Estimates, from a fitted model

# ML-estimated Young's modulus [GPa]
LaMoS4 = 67
Mn2Mo = 253
Eu2SiP3 = 86
MoH4CN4 = 41.2
Y0.2Tm0.8 = 70
Y0.01Mg2.99Bi0.38Sb1.62 = 39.2
InAg4S = 55
LaLuPt2 = 87
Y5Si1.4Ge1.6 = 136
CFe3Ga = 242
La2Y = 41.3
Er2Yb2Al2Si6O21 = 197
GeHf3Te4 = 104
SiZrCCs = 64
Nd2.5Ca2.5C4 = 71
VN3O7 = 25.9